These calculated values have been blurred a little, so none is exact

approximate r2SCAN gives nitrogen hopping via vacancies in Sc2O3 (Ia-3) (bixbyite, on O's site, paired with a vacancy of O, charge +1) a diffusion barrier (in all three dimensions) of 1.77 eV. approximate HSE06 gives migration of interstitial Ru in InGaAs2 (P-4m2) (ordered zinc-blende, charge +1, unpaired electrons: 1) (remark: The search reached its limit of time before it had tried every likely hop, so a lower path is likelier than usual) a hopping barrier for long-range diffusion (within the (0 0 1) plane) of 0.15 eV.